Surrogate-model predictions

Cmcm YSi(010) on C2/m Hf2Te(001) by ML-predicted r²SCAN+rVV10 => work of separation 1.3 J/m²
rhombohedral perovskite LaCuO3(11-20) on tetragonal CoPt(001) by ML-predicted r²SCAN+rVV10 => work of separation 3.3 J/m²
hexagonal Re(0001) on trigonal CaCd2Sb2(01-11) by ML-predicted r²SCAN+rVV10 (remark: this method failed a lab check: work of separation) => work of separation 2 J/m²
Sc(0001)/Nb2C(01−11) stack by ML-predicted r²SCAN+rVV10 (remark: this method has passed no lab check, and failed one on pairs that react) => work of separation 3.5 J/m²
rhombohedral NiS(11-20) on H-phase Ti2AlN(0001) by ML-predicted r²SCAN+rVV10 => work of separation 4.2 J/m²
Ag(111)/LaPO4(001) stack by ML-predicted r²SCAN+rVV10 (remark: this method failed a lab check: a work of adhesion's change between two substrates) => work of separation 0.6 J/m²
cubic AlAs(111)A on scheelite-type SrZnF4(112) by ML-predicted r²SCAN+rVV10 => work of separation 1.2 J/m²
F-43m CdTe(111)A on R3m MoS2(0001) by ML-predicted r²SCAN+rVV10 => work of separation 0.3 J/m²